Machine-learning estimates, not calculations

Q: What does ML-r2SCAN+rVV10 give for P6/mmm BaAg5(10-10) on P4/mmm Ba2Nb5O9(001)?
A: The W_sep is 1.2 J/m^2.

Task: estimate the ML-r2SCAN+rVV10 result for Ru(0001) on ScPO4(100) (zircon structure) (remark: this method failed a lab check: a work of adhesion's change between two substrates).
Answer: W_sep 0.8 J/m^2

Q: What does ML-r2SCAN+rVV10 give for CaMgC2O6(10-14) with a CdCl2(0001) overlayer?
A: The W_sep is 0.2 J/m^2.

Task: estimate the ML-r2SCAN+rVV10 result for Re(10-10) with a RuAl(100) overlayer.
Answer: W_sep 5.6 J/m^2

Task: estimate the ML-r2SCAN+rVV10 result for Ni(111) on WSi2(110) (molybdenum disilicide structure) (remark: this method has passed no lab check, and failed one on pairs that react).
Answer: W_sep 4.5 J/m^2

Task: estimate the ML-r2SCAN+rVV10 result for BiNbO4(110) with a Pt2Si3(0001) overlayer (remark: this method failed a lab check: work of separation).
Answer: W_sep 1.6 J/m^2

Q: What does ML-r2SCAN+rVV10 give for P-3m1 Sb2Te(0001) on P6/mmm SrPd5(10-10)?
A: The W_sep is 2.4 J/m^2.

Task: estimate the ML-r2SCAN+rVV10 result for Cu2CdSiTe4(103) with an InAs(110) overlayer.
Answer: W_sep 0.6 J/m^2